Surrogate-model predictions

formula & space group & case & method & remark & result \\
\hline
bixbyite In2O3 & Ia-3 & Ca on In's site next to interstitial O & surrogate HSE06 & - & Fermi-level-dependent binding energy at the conduction band's bottom 0.19 eV \\
4H-silicon carbide & P6$_3$mc & pair made of an interstitial vanadium atom and a substitutional F impurity at the C site & ML-estimated hybrid DFT (HSE06) & shallow levels aren't counted & transition level ε(0/−1) measured from the VBM 3.1 eV \\
2H-WS2 & P63/mmc & Ga substituting for W paired with substitutional N on the S sublattice & surrogate HSE06 & - & binding energy (positive if they attract) (Ga_W(-2) + N_S(-1) → Ga_W–N_S(-3)) -0.88 eV \\
α-quartz SiO2 & - & Be on Si's site next to Be on Si's site & surrogate HSE06 & - & binding energy for Be_Si(-2) + Be_Si(-2) → Be_Si–Be_Si(-4) -2.77 eV \\
InGaZnO4 & P2/m & nearest-neighbor pair of W substituting for In and La at a Zn site, an ordered alloy & ML-predicted HSE06 & - & equilibrium binding energy at the conduction band's bottom -0.15 eV \\
β-Ga2O3 & - & Co_i defect with Zr at a site normally held by Ga as its nearest neighbour & ML-HSE06 & - & binding energy for all-neutral constituents -0.42 eV \\
corundum (Al2O3) & - & Mg_Al-Si_O complex & ML-predicted HSE06 & - & binding energy with the Fermi level at mid-gap 0.09 eV \\
monoclinic HfO2 & P21/c & complex of an extra, interstitial lithium atom and an extra, interstitial nitrogen atom & ML-predicted HSE06 & - & defect-pair binding energy for Li_i(+1) + N_i(-1) → Li_i–N_i(0) 0.64 eV \\